Surrogate-model predictions

surrogate HSE06 predicts that substitutional Li on the Ga sublattice paired with a Li atom occupying a Ga site in cubic GaAs has a reaction energy gain for Li_Ga(-1) + Li_Ga(0) → Li_Ga–Li_Ga(-1) of 0.6 eV. surrogate HSE06 gives K occupying one Hf site with the Nb-on-Hf substitution as its nearest neighbour in monoclinic HfO2 a pair binding energy at total charge +1 of 0.36 eV. surrogate HSE06 predicts that the 1NN complex of an empty Al lattice site with C at a site normally held by O in α-Al2O3 (R-3c) has a binding energy of the neutral pair of 7.72 eV. ML-estimated HSE06 predicts that a complex of a beryllium atom occupying an indium site and a Sr_In substitution in zinc-blende InP has a charge-conserving binding energy for Be_In(-1) + Sr_In(-1) → Be_In–Sr_In(-2) of -0.03 eV. ML-predicted HSE06 gives Nb substituting for Si next to Re on the Si site in alpha-quartz SiO2 a binding energy (positive if they attract) (Nb_Si(+1) + Re_Si(+2) → Nb_Si–Re_Si(+3)) of -1.33 eV. ML-HSE06 gives the 1NN complex of the H interstitial with one Si atom in an interstitial position in β-Si3N4 a fixed-charge binding energy (q = +3) of -1.28 eV. ML-estimated HSE06 gives a complex of Cl at a N site and W in place of one B atom in h-BN (P63/mmc) a binding energy of the pair in charge state +4 of -1.94 eV. ML-estimated HSE06 predicts that one Ag atom in place of a host Ge atom adjacent to a single Cl atom replacing O in α-quartz GeO2 has a complex binding energy, Ag_Ge(+1) + Cl_O(+1) → Ag_Ge–Cl_O(+2) of 0.74 eV.